Surrogate-model predictions

| formula | case | functional | migration barrier [eV] |
|---|---|---|---|
| monoclinic hafnium dioxide | diffusion of the In<sub>Hf</sub>-V<sub>Hf</sub> complex, charge state -5 | estimated r2SCAN meta-GGA | 2.44 |